Estimates, from a fitted model

Columns: ML-estimated atomic volume [Å³]; ML-estimated formation energy [eV per atom]
C8 Cr3 U5 is 12.53 -0.42
Ag4 Er3 Se6 U1 is 23.3 -1.21
Ir1 S4 U1 is 19.73 -1.07
Ca5 F1 Hg1 O11 U1 is 14.20 -2.85
H2 Li1 Np1 O7 S1 is 11.75 -2.02
Na2 Te3 U1 is 31.7 -1.11
I5 Te4 U1 is 39.4 -0.51
Co2 Ge1 U2 is 16.93 -0.36
Pb1 Pd2 U2 is 22.3 -0.47
Sb2 Te1 U2 is 28.7 -0.82
Bi6 Co7 U4 is 20.0 -0.27
U2Sb5Pb is 27.1 -0.52
Th0.01Zr0.99Rb2PbS4 is 28.1 -1.42
LiPa(HO)2 is 10.24 -2.05
Ru7 U4 Yb6 is 21.0 -0.30
Rb2USe2Br4 is 35.0 -1.61